Estimates, from a fitted model

Columns: ML-estimated melting point T_m [K]; ML-estimated Debye temperature [K]
Sb2Rh3W2: 1700 254
Zn2InCe: 1300 237
Cl3N: 190 160
Ag0.8Cu0.2Br [Fm-3m]: 670 146
BaPdF4 [I4/mcm]: 1200 220
AlC3F9: 290 243
Fe6Ba12B4O27: 1700 339
In9Be8Gd26 [P4/mbm]: 1300 209
Cl7Mg6N3S: 900 320
Tl3TeF: 750 115
MoNi3O6: 1700 487
Na6Sc2PdI2Br12: 750 151
In5Li3Na2Se10: 1100 213
Cr3P8 [C2/m]: 1400 621
V0.9Si0.1: 2000 471
H6C7SClO2F: 420 246
Mn3Cs2Cl8: 850 172
Fe4Si3: 1500 524
SrCa2Si2O7: 1900 516
Te2Zn3In: 860 185
Rh3Y [Pm-3m]: 1900 311
In4BaSe7: 1200 185
Zn2Lu: 1300 270
IrCo2: 1800 406